Source of all values: a machine-learned model estimating the named method's output, not calculations or measurements. Some random noise has been added.

Modelling arsenic at the silicon position adjacent to phosphorus at the silicon position (As_{Si}–P_{Si}) in zinc-blende Si₀.₅Ge₀.₅ (ordered alloy structure) with surrogate DFT-HSE06, one finds that the binding energy (positive if they attract) (between neutral defects) is about 0.7 eV.
For the Ga–B complex (Ga_Si–B_Ge) in zinc blende SiGe (chemically ordered alloy), the E_b for neutral pair from neutral constituents (energy cost of separating the pair) at the surrogate DFT-HSE06 level of theory is 0.3 eV.
Checked the surrogate DFT-HSE06 complex binding energy (neutral defects, isolated defects minus complex) for a defect pair of hafnium incorporated on the germanium sublattice and a germanium-site vacancy in zinc-blende SiGe (ordered alloy phase) and got about 2.6 eV.
In surrogate DFT-HSE06, the E_b for neutral defects (> 0 is attractive) associated with Na at a substitutional site complexed with Re at a substitutional site (NaSi–ReSi) in silicon-I is 1.92 eV.
The predicted vacancy-dopant cluster binding energy (amount by which the neutral cluster lies below all its isolated neutral parts) for the BiZnV cluster in diamond cubic Si, using surrogate DFT-HSE06, is 3.9 eV.
Method: surrogate DFT-HSE06; property: total binding energy (energy released on assembling the neutral cluster from isolated neutral defects); structure: a vacant site bordered by three N and one Ga in substitutional positions in germanium; value: 5.6 eV.
The trapping energy (energy released when the neutral cluster binds one more neutral interstitial) obtained with surrogate DFT-HSE06 for elemental silicon-I containing the W interstitial attached to a cluster of two S substituted next to a vacancy is 2.13 eV.
Question: For the $\mathrm{O_{i}}$–$\mathrm{Re_{Ge}}$ center in germanium, what is the E$_{bind}$ (neutral defects, isolated defects minus complex) in surrogate DFT-HSE06? Answer: 1.1 eV.
Within surrogate DFT-HSE06, the binding energy (positive if they attract) (between neutral defects) for Co on Si's site next to Sr on Ge's site in zinc-blende SiGe (F-43m, an ordered alloy) comes to 2.26 eV.
Turning to a substitutional fluorine atom next to a substitutional strontium atom in diamond-cubic Ge, the surrogate DFT-HSE06 E_bind (positive means attraction) for neutral pair from neutral constituents amounts to 3.3 eV.
[surrogate DFT-HSE06] The binding energy (positive if they attract) (between neutral defects) for Cd_Ge-F_Ge in Ge is about 1.9 eV.
Based on surrogate DFT-HSE06, the pair binding energy (neutral defects, positive = bound) for a complex of platinum incorporated on the silicon sublattice and gallium incorporated on the silicon sublattice in zinc-blende Si0.5Ge0.5 (F-43m, ordered alloy) is estimated at 0.27 eV.
The binding energy (positive if they attract) (between neutral defects) obtained with surrogate DFT-HSE06 for Ni on Si's site next to interstitial O in zinc-blende SiGe (F-43m, an ordered alloy) is 0.57 eV.
Based on surrogate DFT-HSE06, the interstitial binding energy (relative to the existing neutral cluster and a distant neutral interstitial, positive if bound) for an interstitial Na atom attached to the vacancy-centred S3V cluster in Ge is estimated at 2.37 eV.
